Q: What does ML-DFT-r2SCAN give for amorphous Ni44Zr56 (remark: a learned potential made the glass)?
A: The formation energy is -0.27 eV/atom.

Task: estimate the ML-r2SCAN+U and HSE06 result for SrMnAlF7 [C2/c].
Answer: electronic permittivity 2.12

Task: estimate the ML-r2SCAN+rVV10 result for amorphous Cu41B30Nb29 oxide (remark: a learned potential made the glass).
Answer: Young's modulus 64 GPa

Task: estimate the ML-DFT-HSE06 result for BiB7H8S2O14 [F-43m].
Answer: estimated band gap 5.38 eV